Estimated by a model fitted to DFT

| Compound | Method | Remark | Work of separation [J/m²] |
|---|---|---|---|
| Pm3̄m Ni₃Si (110)/I4/mmm NbGa₃ (112) interface | surrogate r²SCAN+rVV10 | - | 4.05 |
| C2/m As₂Te₃ (001)/Fd3̄m Gd₂Sn₂O₇ (110) interface | surrogate r²SCAN+rVV10 | - | 0.42 |
| P6₃/mmc MnAs (101̄0)/I4₁md NbAs (103) interface | surrogate r²SCAN+rVV10 | - | 1.32 |
| Fm3̄m SrSe (100)/R3̄m YOF (0001) interface | surrogate r²SCAN+rVV10 | - | 0.36 |
| interface between CoAl (110) and HfN (001) (rock salt type) | surrogate r²SCAN+rVV10 | this method has passed no lab check, and failed one on pairs that react | 3.13 |
| interface between Ni (111) and LiCl (001) (rock salt type) | surrogate r²SCAN+rVV10 | this method failed a lab check: a work of adhesion's change between two substrates | 0.5 |
| I4/mcm Co2B(211) on Fd-3m LaPt2(111) | surrogate r²SCAN+rVV10 | - | 3.16 |
| Fm3̄m Al (100)/C2/m TiO (001) interface | surrogate r²SCAN+rVV10 | - | 1.82 |
| Pm3̄m LuMg (110)/P6₃/mmc Nd (0001) interface | surrogate r²SCAN+rVV10 | - | 1.89 |
| P2₁/m Pt₆Si₅ (001)/Fd3̄m LaRh₂ (111) interface | surrogate r²SCAN+rVV10 | - | 3.23 |
| I4₁md TaP (103)/I4₁md TaAs (103) interface | surrogate r²SCAN+rVV10 | - | 2.49 |
| interface between Os (0001) and VSi₂ (0001) (C40 type) | surrogate r²SCAN+rVV10 | this method has passed no lab check, and failed one on pairs that react | 5.04 |
| Pm3̄m TmMg (100)/Fm3̄m LaSb (100) interface | surrogate r²SCAN+rVV10 | - | 1.61 |
| P6₃/mmc Ti₂AlC (0001)/Cmcm NbB (010) interface | surrogate r²SCAN+rVV10 | - | 4.1 |
| Fm3̄m Pb (110)/Fm3̄m BaF₂ (110) interface | surrogate r²SCAN+rVV10 | this method failed a lab check: work of separation | 0.28 |
| interface between Ir (111) and OsO₂ (101) (rutile type) | surrogate r²SCAN+rVV10 | this method has passed no lab check, and failed one on pairs that react | 2.53 |
| Fd3̄m NdMg₂ (110)/C2/m NbSb₂ (201̄) interface | surrogate r²SCAN+rVV10 | - | 2.01 |
| P6̄m2 MoC (112̄0)/P3₁21 AlAsO₄ (101̄2) interface | surrogate r²SCAN+rVV10 | this method failed a lab check: work of separation | 2.72 |
| P63/mmc Ti2AlN(10-10) on P-3m1 TiS2(0001) | surrogate r²SCAN+rVV10 | this method failed a lab check: work of separation | 1.4 |
| P63/mcm Hf5Si3(0001) on P63/mmc TlInS2(0001) | surrogate r²SCAN+rVV10 | this method failed a lab check: work of separation | 1.68 |
| Cc Cu₂SiS₃ (010)/Fdd2 Ba₃P₄ (100) interface | surrogate r²SCAN+rVV10 | - | 1.18 |
| I4/mcm Hf₂Si (101)/P6/mmm YSi₂ (101̄0) interface | surrogate r²SCAN+rVV10 | - | 3.3 |
| P3̄m1 TiSe₂ (0001)/Cmcm SrSn (001) interface | surrogate r²SCAN+rVV10 | - | 0.85 |
| I4₁md NbP (001)/P4/mmm BaNb₄O₆ (001) interface | surrogate r²SCAN+rVV10 | - | 2.33 |